Estimates for ideal, clean interfaces

CuAu(101) bonded to orthorhombic perovskite-structured NaTaO3(010) by estimated r2SCAN+rVV10 (remark: this method failed a lab check: a work of adhesion's change between two substrates) → work of separation W_sep 0.63 J m⁻²
Pm-3n W(100) covered by P6/mmm YCu5(10-10) by estimated r2SCAN+rVV10 → work of separation W_sep 3.88 J m⁻²